Surrogate-model predictions for materials that may not exist (not simulated directly):

Task: estimate the ML-r²SCAN+rVV10 result for the Sn(101)–monolayer BiOBr interface.
Answer: energy per unit area to separate the interface into unrelaxed slabs 0.26 J/m^2

Q: What does ML-r²SCAN+rVV10 give for the PtTe2–monolayer WSi2N4 interface?
A: The energy per unit area to separate the interface into unrelaxed slabs is 0.28 J/m^2.

Task: estimate the ML-r²SCAN+rVV10 result for the Al(110)–monolayer HfS2 interface.
Answer: energy per unit area to separate the interface into unrelaxed slabs 0.73 J/m^2

Task: estimate the ML-r²SCAN+rVV10 result for the RuO2(110)–monolayer PdSe2 interface.
Answer: energy per unit area to separate the interface into unrelaxed slabs 0.63 J/m^2